Formula & Functional & Remark & Electron barrier [eV] \\
\hline
tetragonal NbPd$_{3}$ (001)/cubic ZnSe (100) interface & ML-r2SCAN+rVV10 with HSE06 band edges & this method failed a lab check & 1.37 \\
orthorhombic BaPd (010)/trigonal ZrS$_{2}$ (0001) interface & ML-r2SCAN+rVV10 with HSE06 band edges & this method failed a lab check & 0.23 \\
hexagonal Co (0001)/orthorhombic Ca$_{3}$AsN (100) interface & ML-r2SCAN+rVV10 with HSE06 band edges & this method failed a lab check & 1.33 \\
Pm-3m ErMg(100) on Fm-3m TbN(100) & ML-r2SCAN+rVV10 with HSE06 band edges & this method failed a lab check; 4f levels left out & -0.37 \\
fcc Pd (100)/orthorhombic GeF$_{2}$ (011) interface & ML-r2SCAN+rVV10 with HSE06 band edges & this method failed a lab check & 2.86 \\
C15 YPt$_{2}$ (111)/hexagonal ZnS (0001)A interface & ML-r2SCAN+rVV10 with HSE06 band edges & this method failed a lab check & 1.43 \\
tetragonal Zr$_{3}$Te (110)/cubic AlP (110) interface & ML-r2SCAN+rVV10 with HSE06 band edges & this method failed a lab check & 0.52 \\
cubic Fe (110)/tetragonal BaSrTi$_{2}$O$_{6}$ (100) [perovskite (110)] interface & ML-r2SCAN+rVV10 with HSE06 band edges & this method failed a lab check & 0.12 \\
rutile IrO$_{2}$ (100)/β-Lu$_{2}$Si$_{2}$O$_{7}$ (010) interface, fit 2 & ML-r2SCAN+rVV10 with HSE06 band edges & this method failed a lab check & 4.76 \\
WC-type MoP (10-11)/triclinic In$_{4}$Sn$_{3}$O$_{12}$ (001) interface & ML-r2SCAN+rVV10 with HSE06 band edges & this method failed a lab check & -0.39 \\
fcc Pt (110)/perovskite YScO$_{3}$ (001) interface & ML-r2SCAN+rVV10 with HSE06 band edges & this method failed a lab check & 4.13 \\
orthorhombic Cu$_{3}$Sn (100)/cubic Rb$_{2}$O (110) interface & ML-r2SCAN+rVV10 with HSE06 band edges & this method failed a lab check & 1.11 \\
hexagonal TaB$_{2}$ (0001)/rhombohedral B$_{6}$As (01-12) interface & ML-r2SCAN+rVV10 with HSE06 band edges & this method failed a lab check & 1.24 \\
tetragonal ZrSiSe (001)/monoclinic Bi$_{2}$Se$_{3}$O$_{10}$ (110) interface & ML-r2SCAN+rVV10 with HSE06 band edges & this method failed a lab check & 1.28 \\
rhombohedral NiS (02-21)/monoclinic ZrSe$_{3}$ (001) interface & ML-r2SCAN+rVV10 with HSE06 band edges & this method failed a lab check & 0.31 \\
cubic RuAl (111)/rhombohedral Bi$_{2}$GeTe$_{4}$ (0001) interface & ML-r2SCAN+rVV10 with HSE06 band edges & this method failed a lab check & -0.28 \\